Values estimated by a neural network:

With ML-HSE06 + spin-orbit coupling, we obtain for the junction between In0.5Al0.5As and Al0.1875Ga0.8125As0.875P0.125 grown on InP(110) (remark: this method failed a lab check) an Ev(In0.5Al0.5As) - Ev(Al0.1875Ga0.8125As0.875P0.125) of -0.3 eV.
With ML-HSE06 + spin-orbit coupling, we obtain for In0.8125Ga0.1875As0.875Sb0.125/Al0.0625Ga0.9375Sb on GaSb(001) (remark: this method failed a lab check) an Ev(In0.8125Ga0.1875As0.875Sb0.125) - Ev(Al0.0625Ga0.9375Sb) of -0.4 eV.
With ML-HSE06 + spin-orbit coupling, we obtain for the junction between InAs0.5625P0.4375 and Hg0.5Zn0.0625Mg0.4375Se grown on InP(001) (remark: this method failed a lab check) an Ev(InAs0.5625P0.4375) - Ev(Hg0.5Zn0.0625Mg0.4375Se) of 0.6 eV.
Calculations on the junction between AlAs0.9375Sb0.0625 and Al0.875Ga0.125As0.75Sb0.25 grown on GaAs0.9375Sb0.0625(110) with ML-HSE06 + spin-orbit coupling (remark: this method failed a lab check) yield an Ev(AlAs0.9375Sb0.0625) - Ev(Al0.875Ga0.125As0.75Sb0.25) of -0.4 eV.